Estimates, from a fitted model

For each compound: ML-estimated band gap energy [electronvolts]; ML-estimated volume per atom [Å³]; ML-estimated Debye temperature [kelvins]
Na0.3Rb0.7ZnP3O9: 6.79, 14.39, 380
CuTaN1.5S0.5: 1.54, 13.00, 330
ZnAl0.7Ga1.3S4: 3.69, 20.7, 350
Li4S12Si5: 4.17, 21.3, 310
CdN2Si: 3.15, 11.79, 560
NO11S2Yb3: 3.72, 12.73, 370
Sr3In0.89Ga0.11P3: 1.37, 27.4, 280
V3Sb0.04Bi0.96Pb3O12: 2.53, 14.84, 260
Cl7H15N6P2: 5.38, 12.94, 240
RbCdC3O3N3: 4.73, 15.83, 220
CsHf0.3W1.7O6: 3.45, 15.77, 280
Ag2S0.97O0.03 [P21/c]: 1.10, 18.86, 160
Rh0.2Ir0.8SbAs: 0.80, 19.45, 350
IN3TiY2: 1.48, 17.18, 350
InGaO0.3Te2.7: 1.12, 31.8, 170
Ba0.98Ca0.02O: 4.23, 21.1, 290
Pb0.99Ba0.01Se [Fm-3m]: 0.24, 28.9, 160
Li2Sb2Se6Si [Cc]: 1.55, 24.7, 190
BaYS2Br: 3.27, 28.8, 240
BiH56I9N4O24: 2.97, 12.23, 210
Mn2BaP3O12 [P63/m]: 2.15, 12.74, 450
CdSe4SiZn: 2.66, 24.7, 230
Ba0.12In2Sn1.88O7: 3.62, 12.13, 450
NO6W2Y: 2.98, 15.08, 300
ErBW2S9: 1.82, 22.7, 220
BiFe0.995Cu0.005O3: 2.23, 12.93, 300
BCl2NaO3Zn2: 6.17, 18.71, 260
BiNi2O6Sc: 1.97, 11.19, 460
Ho3S6Y: 2.25, 22.6, 290
K0.15Tl0.85I: 2.72, 40.1, 100
GeLi2O6W: 4.00, 10.23, 480
InLiSe4Si: 2.72, 25.3, 220